crystal	space group	system	theory	remark	result
Sc3Ta5Cd2Ga30	Immm	(101) slab	ML-PBEsol	-	work function 4.29 eV
amorphous Sn7Sb13Te48Se32	-	-	ML-r2SCAN+D3	a learned potential made the glass	ΔEf -0.03 eV atom⁻¹